# Estimates from a network trained on simulations for known or invented materials (not first-principles results)

Formula & Symmetry & Case & Functional & Remark & Result \\
\hline
NiScGe & Pnma & - & ML-r²SCAN & - & electron-phonon resistivity at 300 K 33 uOhm cm \\
CaSb$_{2}$O$_{6}$ & P$\bar{3}$1m & Ga$_{Sb}$ defect & ML-r2SCAN with HSE06 band edges & further charges may be stable & (1+/0) thermodynamic transition level above the valence band edge 1.1 eV \\
RhP & P2$_{1}$3 & V$_{Rh}$ migration, path: the easiest & ML-r2SCAN on a learned potential's paths & - & diffusion barrier 2.1 eV \\
film of Co(111) (Fm$\bar{3}$m) on CaMg$_{2}$Sb$_{2}$(0001) (P$\bar{3}$m1) & - & - & ML-r2SCAN+rVV10 & this method failed a lab check & separation work 1.7 J m-2 \\
BP(110) (F$\bar{4}$3m) covered by Ru(0001) (P6$_{3}$/mmc), lattice match 2 & - & - & ML-r2SCAN+rVV10 with HSE06 band edges & this method failed a lab check & Schottky barrier Φ$_{n}$ 1.2 eV \\
SnYLaTe$_{7}$ & Amm2 & - & ML-r²SCAN & - & plasma frequency 5.2 eV \\
C$_{8}$H$_{9}$N$_{3}$O$_{3}$ & P2$_{1}$ & - & ML-r²SCAN & - & static ε$_{r}$ 4.1 \\
Ga$_{2}$Rb$_{2}$P$_{2}$S$_{9}$ & Pmn2$_{1}$ & - & ML-r2SCAN+rVV10 & - & modulus of rigidity 9 GPa \\